Surrogate-model predictions

4H-SiC, single Te atom replacing Si adjacent to a single S atom replacing C
functional: ML-HSE06
remark: shallow levels aren't counted
(+1/0) level measured from the valence band maximum: 2.67 eV